## ordered PdGe$_{0.75}$Si$_{0.25}$(12-1) slab (Pm)
ML-DFT (r2SCAN) results
work function φ: 4.72 eV

## SrMnP (P4/nmm), (112) surface
ML-r2SCAN+rVV10 results
work function φ: 2.82 eV

## Hf$_2$In$_2$AlC$_4$(10-10) slab (P6$_3$/mmc)
ML-DFT (r2SCAN) results
work function φ: 3.83 eV

## (110)-oriented GeFeCo2 surface (P4/mmm)
ML-DFT (r2SCAN) results
work function φ: 4.73 eV